Rough figures, taken from calculations and perturbed at random.

[approximate r²SCAN+rVV10 with HSE06 band edges] The Schottky barrier Φ<sub>n</sub> for Sb (0001) on a MgSiN<sub>2</sub> (010) substrate is about 3.82 eV.
Entry for chalcopyrite AgGaTe<sub>2</sub> (110) with an orthorhombic TiSi (110) overlayer (remark: this method failed a lab check: a barrier's change between two metals on one substrate): approximate r²SCAN+rVV10 with HSE06 band edges Schottky barrier Φ<sub>n</sub> = 0.50 eV.
The predicted Schottky barrier Φ<sub>n</sub> for the interface between YC<sub>2</sub> and GaN (0001) (remark: this method failed its lab check), using approximate r²SCAN with HSE06 band edges, is about 0.4 eV.
With approximate r²SCAN with HSE06 band edges, the Schottky barrier Φ<sub>n</sub> for Fe on GaP(001) (remark: this method failed a lab check: a barrier's change between two contacts on one III–V crystal; this method failed a lab check: a barrier's change between two nitrides or other such compounds on Si or Ge) is 1.1 eV.
Going by approximate r²SCAN+rVV10 with HSE06 band edges, the Schottky barrier Φ<sub>n</sub> for Cr (110) on a Sr-terminated SrHfO<sub>3</sub> (010) substrate should be 1.8 eV.
Note on the interface between V<sub>3</sub>Si and Si (001), with interfacial Au (remark: this method failed its lab check): Schottky barrier Φ<sub>n</sub> with approximate r²SCAN with HSE06 band edges is 0.51 eV.
In the case of kesterite Cu<sub>2</sub>ZnSnS<sub>4</sub> (100) with a cubic TbHg (110) overlayer (remark: this method failed a lab check: a barrier's change between two metals on one substrate; 4f levels left out), the Schottky barrier Φ<sub>n</sub> from approximate r²SCAN+rVV10 with HSE06 band edges is 0.6 eV.
Result for monolayer WS<sub>2</sub> contacted by Ta (110) (remark: this method failed a lab check: a barrier's change between two contacts, against spectra), approximate r²SCAN+rVV10 with HSE06 band edges level, Schottky barrier Φ<sub>n</sub>: about 0.4 eV.
Next is the 4H-SiC–Ti<sub>0.9</sub>Tb<sub>0.1</sub>O<sub>1.95</sub> interface (remark: a learned potential made the glass; this method failed a lab check: barrier for electrons; 4f levels left out), where approximate r²SCAN with hybrid band edges puts the conduction band offset (CBO, the insulator relative to the semiconductor) at about -0.33 eV.
The approximate r²SCAN+rVV10 with HSE06 band edges functional places the Schottky barrier Φ<sub>n</sub> for Pm-3m Ba3SnO(100) on Pmc21 AlInN2(010) [wurtzite (10-10)] (remark: this method failed a lab check: a barrier's change between two metals on one substrate) at about 1.64 eV.
Evaluating the conduction band offset (CBO, the insulator relative to the semiconductor) for the monolayer WS<sub>2</sub>–Sc<sub>2</sub>O<sub>3</sub> interface (remark: a learned potential made the glass; this method failed its lab check) with approximate r²SCAN with hybrid band edges gives 1.9 eV.
